# Estimates from a network trained on simulations for possibly hypothetical materials

Nb7MoN8 [Fm-3m], N migration by the vacancy mechanism, path: the easiest | ML-r2SCAN on a learned potential's paths | barrier height for migration 2.56 eV
Bi2S2Te [Immm, No. 71], interstitial bismuth diffusion, ion charge: 3, path: the easiest | ML-r2SCAN+rVV10 on a learned potential's paths | barrier height for migration 0.65 eV
rhenium [P6_3/mmc, No. 194], Ir as a dilute alloying solute | ML-r²SCAN | heat of solution ΔH_sol from the pure element -0.68 eV
In0.6875Ga0.3125As/Al0.3125Ga0.6875As0.75Sb0.25 on InAs(001) | ML-HSE06 with spin–orbit coupling (remark: this method failed a lab check) | ΔE_v (In0.6875Ga0.3125As relative to Al0.3125Ga0.6875As0.75Sb0.25) -0.20 eV
CaO24Sn3Sr4Ti8 [C2/c, No. 15] | ML-r²SCAN | estimated electronic band gap 1.87 eV
Zr-terminated orthorhombic perovskite-type CaZrO3 (010) covered by Co (0001) | ML-r2SCAN+rVV10 with HSE06 band edges | Schottky barrier to the conduction band 2.32 eV
La2Zn3(1 0 0) surface [P4/m, No. 83] | ML-r²SCAN | work function φ 3.04 eV
amorphous 63SiO2·23.3Sc2O3·13.7Al2O3 | ML-r²SCAN (remark: a learned potential made the glass) | per-atom formation energy -3.20 eV/atom